# Neural-network predictions for known or invented materials

Calculations on PrYGe3Rh3 in I4/mmm, no. 139 with ML-r²SCAN yield an intrinsic resistivity at 300 K of 29.8 μΩ cm. Calculations on AlAs1−xPx (x = 0.25)/GaP, pseudomorphic on In0.125Ga0.875P(001) with ML-HSE06 + spin-orbit coupling (remark: this method failed a lab check) yield a valence band discontinuity ΔEv (positive if higher in the first layer) of -0.12 eV. With ML-HSE06 + spin-orbit coupling, we obtain for MgSe/Zn0.1875Cd0.8125Se0.5625Te0.4375 on ZnTe(001) (remark: this method failed a lab check) a conduction band discontinuity ΔEc (positive if higher in the second layer) of -0.89 eV. With ML-r2SCAN with HSE06 band edges, we obtain for interstitial oxygen (O(i)) in TiBaO3 in P212121, no. 19 (remark: further charges may be stable) a trap level Et − Ev (+/0) of 1.12 eV. Calculations on VTe3C4 in C2/m, no. 12 with ML-PBEsol yield an intrinsic resistivity at 300 K of 37.4 μΩ cm. Calculations on a film of tetragonal CuGaS2(110) on tetragonal MoO2(100), lattice match 2 with ML-r2SCAN+rVV10 (remark: this method failed a lab check) yield a separation work of 0.55 J/m². With ML-r²SCAN, we obtain for Rh2FeGe in Pnma, no. 62 an unscreened plasma frequency of 3.33 eV. With ML-HSE06, we obtain for Ra3Sr2Ca3O8 in Cm an εs of 26.4. Calculations on cubic CsBr(110) on top of defect chalcopyrite ZnIn2Te4(100) with ML-r2SCAN+rVV10 with HSE06 band edges yield a valence band discontinuity ΔEv (positive if higher in the film) of -0.53 eV. With ML-r²SCAN, we obtain for ordered Sc2Mg0.5Zn0.5Ga in R-3m, no. 166 a modulus of rigidity (G) of 46.9 GPa. With ML-HSE06, we obtain for BiIn2Te4 in P4/nnc a predicted energy band gap of 1.62 eV. With ML-r²SCAN, we obtain for Hg2Na2KF7 in P1, no. 1 an average electron effective mass of 0.63 m_0. Calculations on the (100) surface plane of TaMnBa2S6 in Fm-3m, no. 225 with ML-r²SCAN yield an E_vac − EF of 4.56 eV. Calculations on V24Ir4SnCeBa8 in R-3m, no. 166 with ML-HSE06 yield a predicted energy band gap of 0.00 eV. With ML-r2SCAN+rVV10, we obtain for Ba2Mg2P2BrCl in P-1 a ΔHf of -1.71 eV per atom. Calculations on the interface between NbRh3 and AlAs(001) with ML-r²SCAN yield an areal energy density of the interface of 0.58 J/m².